Estimates, from a fitted model

Each compound, then its ML-estimated volume per atom [Å³]
LiUPO5 [P2_1/c]: 12.61
KUGaP2O10: 14.66
Th0.75Er0.25 intermetallic: 32.6
PuSeO: 18.62
NpRh2Ge2 (neptunium rhodium germanide): 17.35
USi2Ag2: 18.47
U2Cr2Br2O17: 16.47
BaPuSm2Te6 (barium plutonium samarium telluride): 33.8
YbU4S5O4: 17.70
U2TlS6: 24.1
Hf3U2Si4 (hafnium uranium silicide): 18.93